All results below come from a machine-learned surrogate that estimates what the named method would give; none is a calculation or measurement. Some random noise has been added.

Going by ML-estimated HSE06, the defect-pair binding energy for germanium with interstitial Cl sitting right next to H at an interstitial site (remark: all defects neutral) should be about 1.3 eV.
For the binding energy of Pd occupying one Si site next to W at an interstitial site in SiGe (remark: all defects neutral), ML-estimated HSE06 yields about 2.0 eV.
The predicted dopant segregation energy for an interface between Pt2Si and Si(110) containing a single Cr interstitial (remark: an idealized interface), using ML-estimated r2SCAN, is -1.64 eV.
For the Cl_i defect as a nearest neighbour of Na at an interstitial site in InP, the neutral-state binding energy at the ML-estimated HSE06 level of theory is about 1.6 eV.
Here the work of separation (relaxed separated slabs minus the joined interface, per unit area, with the impurity on its preferred side) for the Au(001)-on-rutile-type SnO2(100) interface carrying O impurities at 7.7e14 cm⁻² (remark: not checked against measurements) is given by ML-estimated r2SCAN as 0.5 J/m².
With exchange and correlation described by ML-estimated HSE06, the total association energy (energy released when the vacancy and all dopants come together, all species neutral) for a cluster of two S and one C substituted next to a vacancy in germanium is 4.69 eV.
With ML-estimated r2SCAN+rVV10, the work of separation (relaxed separated slabs minus the joined interface, per unit area, with the impurity on its preferred side) for Sr-ended SrHfO3(101) (orthorhombic perovskite structure) coated with Ta(110), with 7.5 atoms/nm² of Zr at the boundary (remark: this method failed a lab check: a work of adhesion's change between two substrates) is 2.1 J/m2.
Density functional theory with ML-estimated HSE06 puts the incremental binding energy (separate cluster and interstitial minus the combined complex, all neutral) for the Ta interstitial added to the dopant-decorated vacancy Ga4V in silicon at 1.97 eV.
System: a layer of NiAl(110) on a substrate of LaAlO3(10-10) (rhombohedral perovskite structure) with 1.3e15 atoms/cm² of Cl sandwiched between them (remark: this method failed a lab check: a work of adhesion's change between two substrates); functional: ML-estimated r2SCAN+rVV10; work of separation after relaxation: 0.6 J/m².
